Estimates for ideal, clean interfaces

With estimated r2SCAN+rVV10, we obtain for TiSi (001)/Mn$_3$Ga (001) a work of separation (WoS) of 3.15 J/m².
Calculations on I4/mcm RbN3(112) on Fm-3m NaBr(100) with estimated r2SCAN+rVV10 yield a work of separation (WoS) of 0.25 J/m².
With estimated r2SCAN+rVV10, we obtain for Fm-3m InTe(110) on Ima2 Sr2In2O5(100) (remark: this method failed a lab check: work of separation) a work of separation (WoS) of 1.88 J/m².
Calculations on LaMg (110)/Y$_2$Ti$_2$O$_7$ (110) with estimated r2SCAN+rVV10 (remark: this method failed a lab check: work of separation) yield a work of separation (WoS) of 1.48 J/m².
With estimated r2SCAN+rVV10, we obtain for Fm-3m VN(100) on P6/mmm YB2(10-10) a work of separation (WoS) of 3.07 J/m².
With estimated r2SCAN+rVV10, we obtain for V$_5$Si$_3$ (100)/AlB2-type YSi$_2$ (11$\bar{2}$0) a work of separation (WoS) of 3.31 J/m².
Calculations on LiZn (100)/V (110) with estimated r2SCAN+rVV10 yield a work of separation (WoS) of 2.77 J/m².
With estimated r2SCAN+rVV10, we obtain for Cmc21 BaZnF4(010) on P63/mmc WSe2(0001) a work of separation (WoS) of 0.25 J/m².